The numbers that follow are not calculations or measurements: all are machine-learned estimates of what the specified method would give. Some random noise has been added.

This section concerns Sn(100) deposited over 6.8e14 S atoms per square centimetre on rock salt-type ZrN(110) (remark: this method has passed no lab check, and failed one on pairs that react), whose work of separation in ML-predicted r2SCAN+rVV10 is 0.5 J/m2.
Evaluating the relaxed separation energy per unit area for Os(0001) in contact with CaF2(111) (fluorite structure) across an interface containing 2.2 atoms/nm² of H (remark: not checked against measurements) with ML-predicted r2SCAN gives 0.3 J/m2.
The table lists the ML-predicted r2SCAN work of separation for V(110) bonded to fluorite-type NiSi2(110) with F at an areal density of 12.2 nm^-2 in between (remark: not checked against measurements) as 0.1 J/m2.
In the case of the Au(111)/RhSi(001) (FeSi structure) interface with an amount of C equivalent to 0.87 ML (remark: this method has passed no lab check, and failed one on pairs that react), the relaxed separation energy per unit area from ML-predicted r2SCAN+rVV10 is 0.84 J/m².
Within ML-predicted r2SCAN, the interfacial work of separation for Sb(0001)/Mo-ended Mo3Si(001) (A15 structure) with F at a coverage of 1.33 ML between film and substrate (remark: not checked against measurements) comes to 0.2 J/m².
The ML-predicted r2SCAN data give the relaxed separation work for the Au(111)/O-ended delafossite-type PdCoO2(0001) boundary decorated with 1.3e15 B atoms per square centimetre (remark: not checked against measurements) as about 1.3 J/m².
